README: all listed values are machine-learned estimates of what the stated method would give and should not be cited as calculations or measurements. Some random noise has been added.

With surrogate HSE06 hybrid DFT, the trapping energy (energy released when the neutral cluster binds one more neutral interstitial) for the defect in Ge made by adding an extra Mo atom between lattice sites to a dopant-vacancy complex of composition B4V is about 4.58 eV.
Question: For a Na–Sb defect pair (Na_{i}–Sb_{Al}) in rhombohedral perovskite LaAlO3, what is the pairing energy (energy cost of separating the pair) for neutral defects in surrogate HSE06 hybrid DFT? Answer: 0.5 eV.
The surrogate HSE06 hybrid DFT binding energy (positive if they attract) (between neutral defects) for As on Be's site next to interstitial Au in wurtzite BeO (P63mc) is 2.93 eV.
According to surrogate HSE06 hybrid DFT, the binding energy (positive if they attract) (between neutral defects) for a titanium vacancy defect complexed with manganese at an interstitial site (Vac_Ti–Mnᵢ) in rutile (TiO₂) equals 7.0 eV.
Evaluating the binding energy (neutral defects, > 0 is attractive) for beryllium on a lattice site complexed with an iron interstitial defect in diamond-cubic Ge (Fd-3m) with surrogate HSE06 hybrid DFT gives 1.4 eV.
What does surrogate r2SCAN+rVV10 give for the relaxed separation work of an interface holding 1.30 ML of Al between Ce(001) and C40-type TaSi2(10-11) (remark: this method has passed no lab check, and failed one on pairs that react)? 2.82 J m-2.
Entry for Be on Si's site next to S on Ge's site in zinc-blende SiGe (F-43m, an ordered alloy): surrogate HSE06 hybrid DFT association energy for neutral defects (energy released on pairing) = about 2.6 eV.
For sulfur at the oxygen position neighboring vanadium at the gallium position in beta-Ga2O3, surrogate HSE06 hybrid DFT gives the binding energy for neutral defects (positive if bound) as -0.8 eV.
Within surrogate r2SCAN meta-GGA, the segregation energy (negative when the best interface site is more stable than a site inside the semiconductor) for one Mo atom in an interstitial position at the interface of Si(110) with an overlayer of NbB2 (remark: an idealized interface) comes to -1.2 eV.
